Estimates for ideal, clean interfaces

crystal & theory & remark & result \\
\hline
Cu (111) bonded to calcite-type CaCO3 (10−14) & estimated r²SCAN+rVV10 & this method failed a lab check: a work of adhesion's change between two substrates & work of separation (WoS) 0.63 J m⁻² \\
Pm-3m SrTl(110) on Pm-3m UO3(100) & estimated r²SCAN+rVV10 & this method failed a lab check: work of separation & work of interfacial separation 1.83 J m⁻² \\
WSi2 (001)/PbSe (111) & estimated r²SCAN+rVV10 & this method failed a lab check: work of separation & work of interfacial separation 0.73 J m⁻² \\
Cu3Al (100)/GdTaO4 (11-1) & estimated r²SCAN+rVV10 & this method failed a lab check: work of separation & work of interfacial separation 0.81 J m⁻² \\
Nb (110) bonded to scheelite-type LiYF4 (112) & estimated r²SCAN+rVV10 & this method failed a lab check: a work of adhesion's change between two substrates & work of separation (WoS) 0.76 J m⁻² \\
Sr3SnO (110)/Mo (110) & estimated r²SCAN+rVV10 & - & work of interfacial separation 1.39 J m⁻² \\
P6/mmm NbAu2(11-20) on F-43m InP(100) & estimated r²SCAN+rVV10 & this method failed a lab check: work of separation & work of interfacial separation 2.87 J m⁻² \\
Cmce BaB2Se6(001) on I-42d CuInS2(110) & estimated r²SCAN+rVV10 & - & work of interfacial separation 0.33 J m⁻² \\
AlB2 (0001)/CuInSe2 (103) & estimated r²SCAN+rVV10 & this method failed a lab check: work of separation & work of interfacial separation 1.25 J m⁻² \\
Na (110)/Tl (10-11) & estimated r²SCAN+rVV10 & - & work of interfacial separation 0.82 J m⁻² \\
Pt2Ge3 (100)/BiPO4 (10-10) & estimated r²SCAN+rVV10 & this method failed a lab check: work of separation & work of interfacial separation 1.06 J m⁻² \\
BaHCl (001)/CrSi2 (10-10) & estimated r²SCAN+rVV10 & - & work of interfacial separation 0.73 J m⁻² \\
ZnSe (110)/RuSi (110) & estimated r²SCAN+rVV10 & - & work of interfacial separation 1.16 J m⁻² \\
TaRu (110)/TiO2 (110) (P42/mnm) & estimated r²SCAN+rVV10 & this method failed a lab check: work of separation & work of interfacial separation 2.63 J m⁻² \\
Im-3m Na(110) on Immm Li2PdO2(001) & estimated r²SCAN+rVV10 & this method failed a lab check: work of separation & work of interfacial separation 0.78 J m⁻² \\
hexagonal La (0001)/MgPSe3 (0001) & estimated r²SCAN+rVV10 & this method failed a lab check: work of separation & work of interfacial separation 1.71 J m⁻² \\